Machine-learning estimates (not calculations):

With ML-r2SCAN+U, we obtain for the (114) surface of Li2FeScO4 (I-4m2) (from the bulk band edges) an ionization energy of 5.21 eV.
Calculations on the (110) surface of NiAl2O4 (Imma) (from the bulk band edges) with ML-HSE06 yield an ionization energy of 6.54 eV.